{"formula": "Ag3Al2Cd (40-41) surface", "sg": "P-6m2", "xc": "an ML model of the study of adsorption in HSE06 (starting from r²SCAN's structures)", "HSE06 adsorption energy of H2O [eV]": -0.44}
{"formula": "Cs4O16Pt2Sn3W2", "sg": "C2/m", "xc": "ML-r²SCAN+U", "heat of formation [eV per atom]": -1.86}
{"formula": "β-(AlxIn1−x)2O3 (x = 0.75)/β-(InxGa1−x)2O3 (x = 0.125), (001) orientation, at the in-plane lattice constant of β-Ga2O3", "xc": "an ML model of a dielectric-dependent hybrid with spin–orbit coupling", "remark": "this method failed a lab check", "conduction band discontinuity ΔE_c (positive if higher in the second layer) [eV]": -0.95}
{"formula": "Y2In/GaN (10-10) interface", "xc": "ML-r²SCAN with HSE06 band edges", "remark": "this method failed a lab check", "electron Schottky barrier [eV]": 0.92}